Approximate values from a learned model for materials that may not exist

With ML-r2SCAN with HSE06 band edges, we obtain for WB on Si(111), with segregated Mo (remark: this method failed a lab check) a ΦBn of 0.58 eV.